Surrogate-model predictions

Task: estimate the ML-predicted HSE06 result for Mo(i)(+2) in zinc-blende GaP.
Answer: migration barrier 1.43 eV

Q: What does estimated r2SCAN give for Co_int carrying total charge +1 in θ-Al2O3?
A: The migration enthalpy is 0.29 eV.

Q: What does ML-r2SCAN give for the +4 state of mobile interstitial W in rhombohedral LaAlO3?
A: The diffusion barrier is 2.56 eV.

Task: estimate the ML-r2SCAN result for substitutional Nb on the N sublattice diffusing with a N vacancy in ZrN (rock-salt).
Answer: migration energy 4.02 eV

Task: estimate the surrogate r2SCAN result for Pt_Ag with a neighbouring V_Ag in fcc Ag.
Answer: activation energy for migration 0.89 eV

Q: What does ML-r2SCAN give for vacancy-assisted In on Pt sites (with V_Pt) in Pt (fcc)?
A: The kinetic barrier to long-range diffusion is 1.59 eV.

Task: estimate the surrogate r2SCAN result for the I interstitial in the -1 charge state in 3C-SiC.
Answer: migration barrier 1.42 eV

Q: What does estimated HSE06 give for the 0 state of Zr_Zn with a neighbouring V_Zn in ZnTe (space group F-43m) (zinc-blende)?
A: The energy barrier for diffusion (excluding formation) is 1.5 eV.